Estimates, from a fitted model

# ML-estimated tensile modulus [GPa]; ML-estimated average volume per atom [Å³]
Ni<sub>0.32</sub>Au<sub>0.68</sub> (Fm-3m) = 117, 14.9
PdNbV = 183, 15.3
LaO = 167, 17.1
Zr0.21Ti0.79B2 = 555, 8.9
Y<sub>3</sub>Ni<sub>4</sub>Ge<sub>4</sub> = 152, 16.9
Hf5P3 = 207, 17.8
Ta0.9Fe0.1 = 208, 17.5
Mn<sub>0.58</sub>Fe<sub>0.3867</sub>Ga<sub>0.25</sub>Pt<sub>0.0833</sub> = 163, 13.2
VAuO<sub>4</sub> = 56, 13.9
BFe<sub>3</sub>N (Pm-3m) = 295, 9.2
In4Ru = 109, 23
Al<sub>0.8</sub>Fe<sub>0.5056</sub>Co<sub>5.8144</sub>W<sub>0.88</sub> = 276, 11.5
AlCr3N = 316, 11.3
K<sub>2</sub>Cu<sub>3</sub>O(SeO<sub>4</sub>)<sub>3</sub> = 49.2, 14.3
TiNb<sub>4</sub>AlSn<sub>4</sub> = 189, 19.3
TaAg<sub>0.8</sub>Li<sub>0.2</sub>P<sub>4</sub>O<sub>13</sub> = 75, 13.7